The (120) surface of Mg3HfSi2O9 (space group P21/c, No. 14) was studied in ML-r2SCAN meta-GGA, where its ionization energy equals 6.63 eV.